Calculated results with some random noise added

{"formula": "diamond cubic silicon", "sg": "Fd3̄m, No. 227", "case": "C-vacancy pair (C_Si–V_Si)", "xc": "approximate DFT-HSE06", "remark": "the host may rearrange around v_Si(-2)", "complex binding energy for C_Si⁰ + V_Si²⁻ → (C_Si-V_Si)²⁻ (positive if bound) [eV]": 0.19}
{"formula": "wurtzite gallium nitride", "sg": "P6₃mc, No. 186", "case": "H-H pair (Hᵢ–Hᵢ)", "xc": "approximate DFT-HSE06", "complex binding energy for EF at the CBM (positive if bound) [eV]": 1.18}
{"formula": "wurtzite aluminum nitride", "case": "Hf-Hf pair (Hf_Al–Hf_Al)", "xc": "approximate DFT-HSE06", "complex binding energy for neutral pair from neutral constituents (positive if bound) [eV]": 1.3}
{"formula": "baddeleyite-type hafnium oxide", "case": "N-N pair (Nᵢ–Nᵢ)", "xc": "approximate DFT-HSE06", "remark": "N_i–N_i(+6) may not be converged; N_i can rearrange into a lower defect", "complex binding energy for Nᵢ³⁺ + Nᵢ³⁺ → (Nᵢ-Nᵢ)⁶⁺ (positive if bound) [eV]": -1.29}
{"formula": "low quartz (silica)", "case": "C-Cu pair (C_O–Cuᵢ)", "xc": "approximate DFT-HSE06", "remark": "C_O–Cu_i(+3) may not be converged; the host may rearrange around C_O–Cu_i(+3)", "complex binding energy for C_O²⁺ + Cuᵢ¹⁺ → (C_O-Cuᵢ)³⁺ (positive if bound) [eV]": -1.63}
{"formula": "alpha-alumina", "sg": "R3̄c, No. 167", "case": "La-vacancy pair (La_Al–V_Al)", "xc": "approximate DFT-HSE06", "remark": "La_Al–v_Al(0) can rearrange into a lower defect; the host may rearrange around La_Al–v_Al(0); La_Al–v_Al can rearrange into a lower defect; v_Al can rearrange into a lower defect", "complex binding energy for neutral pair from neutral constituents (positive if bound) [eV]": 2.14}
{"formula": "4H-silicon carbide", "case": "Ti-vacancy pair (Ti_Si–V_C)", "xc": "approximate DFT-HSE06", "complex binding energy for neutral pair from neutral constituents (positive if bound) [eV]": 1.84}